Neural-network predictions (not simulated directly):

[ML-DFT-r2SCAN] Sr2IrGa7 (space group P-4m2): plasma frequency = 4.55 eV
[ML-DFT-r2SCAN] MnPd (space group P4/nmm, tetragonal), Pd and Mn on each other's sites, charge: 0: formation energy of a close antisite pair = 0.72 eV
[ML-DFT-r2SCAN] V2Ru3Pd (space group P4/mmm), V and Pd on each other's sites, charge: 0: formation energy of a close antisite pair = 0.29 eV
[ML-DFT-r2SCAN] Be3Nb on top of HfO2 (remark: a learned potential made the glass): work of adhesion Wad for rigid separation = 3.26 J m-2